Predictions of a model fitted to DFT (not first-principles results).

Crystal, Space group, Theory, Remark, Result
Al2S3Se5Tm2, C2, ML-HSE06+D3, 4f levels left out, predicted energy gap 2.18 eV
Tl2Se5, I4/m, ML-r2SCAN and r2SCAN+rVV10, -, εs 45.8
"non-crystalline Nb-Se-Ge (28 at.% Se and 26 at.% Ge, balance Nb)", -, ML-r2SCAN with HSE06's shift, a learned potential made the glass; this method failed a lab check, predicted optical band gap (Tauc) 2.21 eV
monolayer BiOBr on ZrTe2, -, ML-r2SCAN+rVV10, -, unrelaxed W_sep 0.21 J m-2